Q: What does ML-r2SCAN give for amorphous Y24.7B6.9Si4.6Ti2.3O61.4 (remark: a learned potential made the glass)?
A: The static dielectric constant is 15.